AgZnInSe3 (Cm), palladium-for-selenium substitution, in the growth that favours it most by ML-r²SCAN+rVV10 with HSE06 band edges (remark: further charges may be stable) -> defect formation enthalpy with the Fermi energy at midgap 1.79 eV
Li3NbO4 (lithium orthoniobate) (P4122), oxygen vacancy migration, ion charge: 2, path: the easiest by ML-r²SCAN on a learned potential's paths -> migration energy ΔE_m 0.76 eV
LuHf2Pt3Ga2Ca (Cmc21), (100)-oriented surface by ML-r2SCAN meta-GGA -> WF 3.42 eV
ScHfCo4 (F-43m), (111)-oriented surface by ML-r2SCAN meta-GGA -> WF 3.39 eV
Al2O3 covered by crystalline Pd3Ta, interfacial oxygen 4.5 nm⁻² by ML-r2SCAN meta-GGA (remark: a learned potential made the glass; this method failed a lab check) -> effective work function 5.12 eV
NaTaTeO5 (P-1) by ML-r2SCAN meta-GGA -> CBM effective mass 1.23 m₀
a-S-As-Si (6 at.% As and 5 at.% Si, balance S) by ML-HSE06 hybrid DFT (remark: a learned potential made the glass) -> estimated E_g excluding tail states 3.24 eV
MgTiO3 (R3c), Br on O's site, in the growth that favours it most by ML-r²SCAN with HSE06 band edges (remark: further charges may be stable) -> defect formation enthalpy with the Fermi energy at midgap 1.54 eV
amorphous SiO2/HfO2 with an oxide layer of 50% Ag and 50% Lu, at 3.6×10¹⁴ cations/cm² by ML-r2SCAN meta-GGA (remark: a learned potential made the glass; this method failed a lab check; the HfO2 is largely crystalline) -> shift in threshold voltage -0.804 V
amorphous Sb20Si16Te64 by ML-r2SCAN meta-GGA (remark: a learned potential made the glass) -> static relative permittivity 22.4
amorphous Al79Si14Ba7 oxide by ML-r²SCAN with HSE06's shift (remark: a learned potential made the glass; this method failed a lab check) -> estimated Tauc bandgap E_g 5.86 eV
Sr2MgAlS5 (P1) by ML-r2SCAN meta-GGA -> CBM effective mass 1.95 m₀
cubic InSb(110) contacted by hexagonal NbB2(11-20) by ML-r²SCAN+rVV10 with HSE06 band edges (remark: this method failed a lab check) -> Φ_Bn -0.25 eV
PtZr12 (P1) by ML-r2SCAN meta-GGA -> intraband plasma frequency 1.87 eV
Sn(100) on KTaO3(110) (cubic perovskite structure) by ML-r²SCAN+rVV10 with HSE06 band edges -> Φ_Bn -0.53 eV
GaSb/Al0.9375In0.0625As heterojunction grown on InP(001) by ML-HSE06 with spin–orbit coupling (remark: this method failed a lab check) -> band offset CBM(second layer) − CBM(first layer) -0.25 eV
Ge/Si0.78125Ge0.21875 on Ge(110) by ML-HSE06 with spin–orbit coupling (remark: this method failed a lab check) -> band offset VBM(first layer) − VBM(second layer) 0.46 eV
CaY2S4 (Pnma), neutral calcium monovacancy, Ca-rich by ML-r2SCAN meta-GGA -> formation energy 7.32 eV
IrP3 (Im-3), Cs on P's site by ML-DD-RSH-CAM (remark: further charges may be stable) -> (0/-) level relative to the valence band maximum 0.06 eV
Ca3RuO6 (P21/c) by ML-r2SCAN meta-GGA -> intraband plasma frequency 0.64 eV
Ga2Cu3Bi2Sb3Te10 (P-421m) by ML-r²SCAN+rVV10 (remark: without LO-TO splitting) -> top zone-centre optical mode 207 cm^-1
Li4P2O7 (lithium pyrophosphate) (C2/c) by ML-r2SCAN meta-GGA -> shear modulus 33.4 GPa
LuTaS4 (C2/c) by ML-r²SCAN+U -> CBM effective mass 0.98 m₀
AgHgTeF (Pmma), (111)-oriented surface by ML-r2SCAN meta-GGA -> E_vac − E_VBM 5.33 eV